non-crystalline Ni$_{0.68}$Ti$_{0.12}$Zr$_{0.07}$B$_{0.13}$ by ML-r2SCAN (remark: a learned potential made the glass) => energy of formation -0.27 eV/atom
glassy Bi$_{0.6}$Al$_{0.24}$Ti$_{0.16}$O$_{1.58}$ by ML-r2SCAN+rVV10 (remark: a learned potential made the glass) => energy of formation -2.12 eV/atom
glassy Zr$_{0.67}$Si$_{0.2}$Ti$_{0.13}$O$_{2}$ by ML-r2SCAN+rVV10 (remark: a learned potential made the glass) => energy of formation -3.47 eV/atom
glassy HfBO$_{x}$N$_{y}$ (Hf:B = 68:32, O:N = 71:29) by ML-r2SCAN+rVV10 (remark: a learned potential made the glass) => energy of formation -2.79 eV/atom
glassy Si$_{0.57}$Na$_{0.24}$Ba$_{0.19}$O$_{1.45}$ by ML-r2SCAN+rVV10 (remark: a learned potential made the glass) => energy of formation -2.95 eV/atom
glassy Ta$_{0.38}$B$_{0.53}$N$_{0.09}$ (2.530 g/cc) by ML-r2SCAN+rVV10 (remark: a learned potential made the glass) => energy of formation -0.30 eV/atom
glassy Ti$_{0.41}$Al$_{0.3}$Mg$_{0.29}$O$_{1.56}$ by ML-r2SCAN+rVV10 (remark: a learned potential made the glass) => energy of formation -3.21 eV/atom
amorphous La77Ba13Ni10 oxide by ML-r2SCAN+rVV10 (remark: a learned potential made the glass) => energy of formation -3.42 eV/atom
glassy P$_{0.67}$Hf$_{0.17}$Sr$_{0.16}$O$_{2.175}$ by ML-r2SCAN+rVV10 (remark: a learned potential made the glass) => energy of formation -2.80 eV/atom
glassy Ta$_{0.66}$Hf$_{0.34}$O$_{2.33}$ by ML-r2SCAN+rVV10 (remark: a learned potential made the glass) => energy of formation -3.24 eV/atom
glassy Ge$_{0.5}$Si$_{0.4}$B$_{0.1}$O$_{1.95}$ by ML-r2SCAN+rVV10 (remark: a learned potential made the glass) => energy of formation -2.28 eV/atom
glassy Al$_{0.56}$Ti$_{0.27}$Ge$_{0.17}$O$_{1.72}$ by ML-r2SCAN+rVV10 (remark: a learned potential made the glass) => energy of formation -2.96 eV/atom
glassy SiMgO$_{x}$N$_{y}$ (Si:Mg = 81:19, O:N = 52:48) by ML-r2SCAN+rVV10 (remark: a learned potential made the glass) => energy of formation -1.99 eV/atom
glassy Ge$_{0.43}$As$_{0.12}$Se$_{0.45}$ by ML-r2SCAN+rVV10 (remark: a learned potential made the glass) => energy of formation -0.09 eV/atom
glassy Ta$_{0.49}$Zn$_{0.29}$In$_{0.22}$O$_{1.845}$ by ML-r2SCAN+rVV10 (remark: a learned potential made the glass) => energy of formation -2.51 eV/atom
glassy SiBaYO$_{x}$N$_{y}$ (Si:Ba:Y = 71:20:9, O:N = 80:20) by ML-r2SCAN+rVV10 (remark: a learned potential made the glass) => energy of formation -2.75 eV/atom